All results below come from a machine-learned surrogate that estimates what the named method would give; none is a calculation or measurement. Some random noise has been added.

The table lists the ML-estimated r2SCAN+rVV10 relaxed work of separation (cost per unit area of detaching the film, with the impurity on the more favourable face) for Pt-ended PtCoO2(0001) (delafossite structure) coated with Au(111), with Cl at 0.43 monolayer coverage at the boundary (remark: this method has passed no lab check, and failed one on pairs that react) as about 0.6 J/m2.
Within ML-estimated HSE06, the pair dissociation energy (energy needed to split the neutral pair into isolated neutral defects) for an extra Cl atom between lattice sites taken up by an empty Si lattice site in orthorhombic Si2N2O comes to 5.13 eV.
The ML-estimated r2SCAN value of the interfacial segregation energy (energy at the preferred interface site, taking the semiconductor interior as zero) for an extra Ni atom between lattice sites at the junction of Rh3Se8 and Si(001) (remark: an idealized interface) is -0.8 eV.
Note that the ML-estimated HSE06 pair dissociation energy (energy needed to split the neutral pair into isolated neutral defects) for one Ni atom in an interstitial position paired with the Mn interstitial at nearest-neighbour distance in bixbyite Sc2O3 is 0.9 eV.
Within the ML-estimated HSE06 approximation, the pair binding strength (energy by which the neutral pair lies below its separate neutral constituents) for one Pd atom in an interstitial position as a nearest neighbour of the H_P substitutional defect in InP (F-43m) takes the value 1.57 eV.
ML-estimated HSE06 pair stabilization energy (energy saved by combining two neutral defects into a neutral complex) for the Se_Si substitutional defect paired with the Al-on-Ge substitution at nearest-neighbour distance in SiGe, ordered as zinc blende (the real alloy is random): about 2.0 eV.
Estimated pair stabilization energy (energy saved by combining two neutral defects into a neutral complex) for S at an interstitial site paired with one Fe atom in an interstitial position at nearest-neighbour distance in bulk 2H-WS2 (ML-estimated HSE06): 1.1 eV.
For the interfacial dopant segregation energy of N substituting for Ge at the Ge(110) face beneath a layer of NbSi2 (remark: an idealized interface), ML-estimated r2SCAN yields -2.35 eV.
The table lists the ML-estimated r2SCAN interface segregation energy (lowest-energy interface site minus semiconductor bulk site) for a substitutional S atom located at the Si(001)/Nb boundary (remark: an idealized interface) as about -2.0 eV.
Next is polar orthorhombic HfO2 with the H interstitial sitting right next to interstitial Mn, where ML-estimated HSE06 puts the binding energy (separated minus paired, all defects neutral) at 0.7 eV.
